Machine-learning estimates, not calculations

## SrAgP(101̄2) [P6₃/mmc] with an InGaO₃(0001) [P6₃/mmc] overlayer
surrogate r2SCAN+rVV10 results
work of separation: 1.92 J/m²

## Pm(0001) [P6₃/mmc] with an Ag₃Sn(001) [Pmmn] overlayer
surrogate r2SCAN+rVV10 results
work of separation: 2.4 J/m²